These calculated values have been blurred a little, so none is exact

Formula  Case  Method  Transition level above valence band (+2/+1) [eV]
m-hafnium(IV) oxide  complex formed by the O self-interstitial and the O self-interstitial (O_i–O_i)  approximate HSE06  1.05